compound	symmetry	system	functional	VBM depth below vacuum [eV]
LaH3	P-3c1	(10-10) surface, from the bulk band edges	ML-HSE06	2.84
Ag$_{2}$HgSnSe$_{2}$S$_{2}$(0 1 0) surface	C2, monoclinic	from the bulk band edges	ML-r²SCAN+rVV10	5.84
NaLaTiO$_{4}$(2 1 0) surface	Pbcm, orthorhombic	from the bulk band edges	ML-r2SCAN	5.80
Ba$_{4}$Sb$_{2}$O$_{9}$(2 0 -1) surface	C2/c, monoclinic	from the bulk band edges	ML-r2SCAN	4.14
CaLaAuSe$_{2}$S(0 1 1) surface	Cmcm, orthorhombic	from the bulk band edges	ML-HSE06	6.04
Li4Ca2MgTi2N6	C2/m	(100) surface, from the bulk band edges	ML-r2SCAN	3.01
Y$_{6}$MoO$_{12}$(10-11) surface	R-3, rhombohedral	from the bulk band edges	ML-HSE06	7.17
BaPbS$_{2}$(11-26) surface	R-3m, rhombohedral	from the bulk band edges	ML-HSE06	4.45